(001)-oriented triclinic ordered In0.5Ga0.5SnO2F surface in P1
functional: ML-r2SCAN meta-GGA
surface energy: 0.38 J/m2

orthorhombic La3Mg7In4 in Immm
functional: ML-r2SCAN meta-GGA
plasma frequency: 2.45 eV

In3Ga3As2P4 in P212121, (101) surface, from the bulk band edges
functional: ML-HSE06 hybrid DFT
ionization energy: 5.29 eV

Cr(110) on V-ended V3Si(001) (A15 structure)
functional: ML-r²SCAN+rVV10
remark: this method failed a lab check
work of separation: 4.19 J/m²